Predictions of a model fitted to DFT (not first-principles results):

Calculations on Tb4SBr6 in Pbam with ML-r²SCAN+rVV10 yield a Debye temperature of 180 K.
Calculations on NbGa3B2 in C2 with ML-r²SCAN yield a Debye temperature of 486 K.
Calculations on monoclinic CoIr4Pt4 in P2/m, No. 10 with ML-r²SCAN yield a Debye temperature of 350 K.
With ML-r²SCAN, we obtain for orthorhombic Y2CuV in Amm2, No. 38 a Debye temperature of 255 K.
With ML-r²SCAN+rVV10, we obtain for rhombohedral BaSrMn2 in R3m, No. 160 a Debye temperature of 143 K.
Calculations on tetragonal Ba6V4Bi2N15 in I-42m, No. 121 with ML-r²SCAN yield a Debye temperature of 318 K.
With ML-r²SCAN, we obtain for triclinic RbNa2(O2)2 in P1, No. 1 a Debye temperature of 270 K.
Calculations on orthorhombic LaRhAl4 in Cmcm, No. 63 with ML-r²SCAN yield a Debye temperature of 410 K.
With ML-r²SCAN, we obtain for HfZr3N2Te2 in I41/acd a Debye temperature of 325 K.
Calculations on rhombohedral BaCaAg4In2 in R-3m, No. 166 with ML-r²SCAN yield a Debye temperature of 172 K.
With ML-r²SCAN, we obtain for Sc3SbN2 in P21/m a Debye temperature of 466 K.
With ML-r²SCAN, we obtain for Sr6Hf4Cu6GeSe18 in C2/m a Debye temperature of 241 K.
With ML-r²SCAN, we obtain for HfCr2Al10 in P4/nmm a Debye temperature of 529 K.
With ML-r²SCAN+U, we obtain for orthorhombic La2Cu2O5 in Pmn21, No. 31 a Debye temperature of 360 K.
Calculations on Y2ZnPt3 in Cm with ML-r²SCAN yield a Debye temperature of 220 K.
Calculations on triclinic SmYSc2Zn2 in P1, No. 1 with ML-r²SCAN yield a Debye temperature of 280 K.
Calculations on tetragonal TaNbMn4 in P4/mcc, No. 124 with ML-r²SCAN yield a Debye temperature of 432 K.
With ML-r²SCAN, we obtain for La2Ru4GaSb3 in P-4m2 a Debye temperature of 272 K.
With ML-r²SCAN, we obtain for monoclinic Ca2Zr3Sc4Ru3C12 in C2/m, No. 12 a Debye temperature of 582 K.
Calculations on monoclinic Ba2Cu2Cd2S5 in C2/m, No. 12 with ML-r²SCAN yield a Debye temperature of 253 K.
With ML-r²SCAN, we obtain for rhombohedral DyIn12Ni9Pt3 in R3m, No. 160 a Debye temperature of 278 K.
With ML-r²SCAN, we obtain for orthorhombic V2MnGe in Ama2, No. 40 a Debye temperature of 532 K.
With ML-r²SCAN, we obtain for tetragonal Ca2NiPt3Si4 in P-4m2, No. 115 a Debye temperature of 291 K.
With ML-r²SCAN, we obtain for orthorhombic TaIr2Ge2 in Pnnm, No. 58 a Debye temperature of 358 K.
Calculations on monoclinic CuBiSe4 in P2/m, No. 10 with ML-r²SCAN yield a Debye temperature of 172 K.
With ML-r²SCAN, we obtain for monoclinic Zn3GaP7 in P21/m, No. 11 a Debye temperature of 429 K.
Calculations on orthorhombic NiSc4O7 in Cmcm, No. 63 with ML-r²SCAN+U yield a Debye temperature of 630 K.
Calculations on Zr3PtS in Pm-3m with ML-r²SCAN yield a Debye temperature of 307 K.
Calculations on tetragonal CoRhSeO6 in P42nm, No. 102 with ML-r²SCAN+U yield a Debye temperature of 670 K.
Calculations on rhombohedral NbZn2CuNi3SbO10 in R3, No. 146 with ML-r²SCAN yield a Debye temperature of 412 K.
Calculations on Li5GaO4 in Pbca with ML-r²SCAN yield a Debye temperature of 681 K.
Calculations on Ca3LaAg6As4Rh2 in I4mm with ML-r²SCAN yield a Debye temperature of 254 K.